Machine-learning estimates, not calculations

crystal & theory & remark & result \\
\hline
vanadium (100) (Im3̄m) on a copper (110) (Fm3̄m) substrate & surrogate r2SCAN+rVV10 & - & work of separation (WoS) 3.53 J m-2 \\
Pm-3m ThTe(111) on I4/mmm TiAl3(101) & surrogate r2SCAN+rVV10 & - & work of separation (WoS) 2.74 J m-2 \\
copper dialuminide (110) (I4/mcm) on a niobium iron antimonide (110) (F4̄3m) substrate & surrogate r2SCAN+rVV10 & this method failed a lab check: work of separation & work of separation (WoS) 2.67 J m-2 \\
yttrium dodecaboride (110) (Fm3̄m) on an yttrium oxide (110) (Ia3̄) substrate & surrogate r2SCAN+rVV10 & this method failed a lab check: work of separation & work of separation (WoS) 2.3 J m-2 \\
PtTe (0001) (R3̄m) on a gallium arsenide (111)A (F4̄3m) substrate & surrogate r2SCAN+rVV10 & this method failed a lab check: work of separation & work of separation (WoS) 0.72 J m-2 \\
Zr₅Al₃C (101̄1) (P6₃/mcm) on a protactinium (101) (I4/mmm) substrate & surrogate r2SCAN+rVV10 & - & work of separation (WoS) 3.5 J m-2 \\
CuRhO₂ (101̄1) (R3̄m) on a tin disulfide (0001) (P3̄m1) substrate & surrogate r2SCAN+rVV10 & - & work of separation (WoS) 0.36 J m-2 \\
Bi₂In₄S₉ (100) (P2₁/m) on a strontium titanate (100) (Pm3̄m) substrate & surrogate r2SCAN+rVV10 & - & work of separation (WoS) 0.52 J m-2 \\
Ni₃Sn₄ (100) (C2/m) on a FeCo (110) (Pm3̄m) substrate & surrogate r2SCAN+rVV10 & - & work of separation (WoS) 3.24 J m-2 \\
calcium chloride (010) (Pnnm) on a tin sesquisulfide (001) (Pnma) substrate & surrogate r2SCAN+rVV10 & - & work of separation (WoS) 0.2 J m-2 \\
protactinium nitride (100) (Fm3̄m) on a niobium triselenide (001) (P2₁/m) substrate & surrogate r2SCAN+rVV10 & - & work of separation (WoS) 2.27 J m-2 \\
bismuth (0001)/magnesium tungstate (1̄11) (wolframite structure) interface & surrogate r2SCAN+rVV10 & this method failed a lab check: a work of adhesion's change between two substrates & interfacial cleavage energy 0.33 J m-2 \\
LaZn (111) (Pm3̄m) on a titanium trialuminide (101) (I4/mmm) substrate & surrogate r2SCAN+rVV10 & - & work of separation (WoS) 2.78 J m-2 \\
palladium diarsenide (100) (Pa3̄) on a scandium(III) telluride (001) (Fddd) substrate & surrogate r2SCAN+rVV10 & this method failed a lab check: work of separation & work of separation (WoS) 0.78 J m-2 \\
Mg(0001) on BeO(11−20) (wurtzite structure) & surrogate r2SCAN+rVV10 & this method failed a lab check: a work of adhesion's change between two substrates & interfacial cleavage energy 0.29 J m-2 \\
Re(0001) on Zr-ended SrZrO3(101) (orthorhombic perovskite structure) & surrogate r2SCAN+rVV10 & this method failed a lab check: a work of adhesion's change between two substrates & interfacial cleavage energy 1.52 J m-2 \\
aluminum (111) (Fm3̄m) on a lanthanum aluminate (0001) (R3̄c) substrate & surrogate r2SCAN+rVV10 & this method failed a lab check: work of separation & work of separation (WoS) 1.34 J m-2 \\
thorium mononitride (111) (Fm3̄m) on a dititanium oxide (0001) (P3̄m1) substrate & surrogate r2SCAN+rVV10 & - & work of separation (WoS) 4.67 J m-2 \\
PdCu₃ (110) (Pm3̄m) on an aluminum nitride (112̄0) (P6₃mc) substrate & surrogate r2SCAN+rVV10 & this method failed a lab check: work of separation & work of separation (WoS) 2.09 J m-2 \\
Pmmn Ag3Sn(001) on Cmcm TaB(111) & surrogate r2SCAN+rVV10 & - & work of separation (WoS) 2.3 J m-2 \\
P-6m2 TaN(11-20) on Cmcm CaTi2O4(001) & surrogate r2SCAN+rVV10 & - & work of separation (WoS) 2.62 J m-2 \\
Fm-3m Cu(100) on P63cm YInO3(10-10) & surrogate r2SCAN+rVV10 & this method failed a lab check: work of separation & work of separation (WoS) 1.39 J m-2 \\
molybdenum diphosphide (010) (Cmc2₁) on a SrHg (100) (Pm3̄m) substrate & surrogate r2SCAN+rVV10 & - & work of separation (WoS) 2.04 J m-2 \\
ScAlN₂ (010) (Pmc2₁) [wurtzite (10-10)] on an aluminum phosphate (0001) (P3₁21) substrate & surrogate r2SCAN+rVV10 & - & work of separation (WoS) 2.44 J m-2 \\
titanium nitride (001)/ditungsten carbide (101) (ζ-Fe2N structure) interface & surrogate r2SCAN+rVV10 & this method has passed no lab check, and failed one on pairs that react & interfacial cleavage energy 3.05 J m-2 \\
CuAu₃ (111) (Pm3̄m) on a lanthanum (0001) (P6₃/mmc) substrate & surrogate r2SCAN+rVV10 & - & work of separation (WoS) 2.99 J m-2 \\
Fdd2 Ag2O3(010) on P21/c SrNb2O6(101) & surrogate r2SCAN+rVV10 & - & work of separation (WoS) 1.73 J m-2 \\
P6/mmm YGa2(11-20) on Pmmn Cu3Al(021) & surrogate r2SCAN+rVV10 & - & work of separation (WoS) 2.53 J m-2 \\
Ti₅Si₄ (100) (P4₁2₁2) on a SrGd₂O₄ (100) (Pnma) substrate & surrogate r2SCAN+rVV10 & this method failed a lab check: work of separation & work of separation (WoS) 1.96 J m-2 \\
barium orthostannate (001) (I4/mmm) on a copper aluminum ditelluride (001) (I4̄2d) substrate & surrogate r2SCAN+rVV10 & - & work of separation (WoS) 0.46 J m-2 \\
dinickel boride (110) (I4/mcm) on a strontium metasilicate (101̄) (C2/c) substrate & surrogate r2SCAN+rVV10 & this method failed a lab check: work of separation & work of separation (WoS) 0.97 J m-2 \\
rhodium (001)/lanthanum aluminate (101̄4) (rhombohedral perovskite structure) interface & surrogate r2SCAN+rVV10 & this method failed a lab check: a work of adhesion's change between two substrates & interfacial cleavage energy 1.71 J m-2 \\